Estimates, from a fitted model

For each compound: ML-estimated band gap [eV]; ML-estimated coefficient of thermal conductivity [W/(m K)]; ML-estimated bulk modulus [GPa]
In10SbAs6P3, 0.52 6.4 61
I4/mcm TaFeAsO2, 0.71 3.09 134
Ba1.98Sr0.02GaSbS5, 2.57 0.89 38.2
Cd0.73B1.27O3, 4.89 7.1 166
BiSeI0.08Cl0.92, 1.48 0.75 28.6
K0.24RbNa7.76Ga3As6, 1.10 1.05 28.8
C2/m InBi2Se4I, 1.09 0.52 33.5
Tb0.2Sr2Nb1.8O7, 4.06 1.29 126
Mg(ScO2)2, 5.87 11.5 166
K0.3Sr0.998Ce0.001PO4.701, 6.00 1.64 64
Ag2TeSe3, 1.21 0.431 28.3
Sr2Ni0.61Zn0.39TeO6, 3.81 2.25 138
TlRhF6, 2.72 1.91 34.3
K2Eu0.8Sr0.2GeSe5, 1.57 0.74 23.8
P4/nmm CeBrO, 3.07 2.45 52
Te2P1.62N0.38O9, 3.48 1.99 49.5
Cs2Si(PSe3)2, 2.12 0.60 13.8
Cu2ZnSn0.76Ge0.24S4, 1.59 3.50 73
Sm2MnNi0.96Co0.04O6, 1.53 2.68 176
Hg0.1Zn0.9S, 2.86 3.35 75
RbVPbO4, 3.07 1.18 30.2
Ba2GeHgO4, 3.27 1.26 67
Ba0.1Sr0.9Zn2N2, 1.58 4.61 115
P6_3/mmc RbHgAs, 0.20 1.43 28.8